compound	space group	case	functional	result
cubic GdCuIrO5 (gadolinium copper iridium oxide)	Pm-3m, no. 221	-	ML-DFT-r2SCAN	estimated electronic band gap Eg with SOC included 0.00 eV
tetragonal intermetallic Mg15MnBi4	P4/mmm, no. 123	-	ML-DFT-r2SCAN	Fermi-level DOS including spin-orbit effects 0.343 per eV per atom
tetragonal intermetallic La2MgNi2	P4/mbm, no. 127	-	ML-DFT-r2SCAN	ħω_p,min 3.07 eV
Hf3SnO8	P-1	(100) surface, from the bulk band edges	ML-DFT-r2SCAN	CBM depth below vacuum 3.22 eV
triclinic Zn4Ga2RhO12 (zinc gallium rhodium oxide)	P1, no. 1	-	ML-r²SCAN and HSE06	infrared intensity sum 13633 km/mol
RbSrI3	Pnma	-	ML-DFT-HSE06	refractive index (RI) 1.75
orthorhombic hafnium pentatelluride (010)/triclinic Bi4O7(100), coincidence cell 2	-	-	ML-r²SCAN+rVV10	shortest interfacial contact distance 2.95 angstrom
antifluorite Na2O	-	-	ML-DFT-r2SCAN	Fröhlich coupling constant α for holes 7.3
tetragonal Y2Ag6SbPt3	P4/mmm, no. 123	-	ML-DFT-r2SCAN	elastic stiffness constant C11 157 GPa
tetragonal Mo7Ni7Ti8ZrO45	P4_2nm, no. 102	-	ML-r²SCAN+U	volume magnetization μ0M 0.031 T
orthorhombic NaK2SrCl5 (sodium potassium strontium chloride)	Immm, no. 71	-	ML-r²SCAN+rVV10 shifted to the HSE06 gap	direct absorption onset at α = 1 μm⁻¹ 6.35 eV
Mn4As3PdAu	Amm2	-	ML-DFT-r2SCAN	magnetic energy difference ΔE = E_other − EFM (lowest-energy other order) -64 meV per magnetic atom